Ga0.875Al0.125N/ZnO interface, coherently strained to (0001)-oriented AlN; ML-HSE06 + SOC (remark: this method failed a lab check); barrier height for electrons going from Al0.125Ga0.875N to ZnO -0.60 eV
perovskite LiNiH3 (100); ML-r²SCAN; E_vac − EF 3.63 eV
C12H24RaO2 (001) (P-1, triclinic), from the bulk band edges; ML-r²SCAN+rVV10; ionization potential 4.53 eV
VW2Mo3 (Cmc21, orthorhombic); ML-r²SCAN; heat of formation -0.05 eV per atom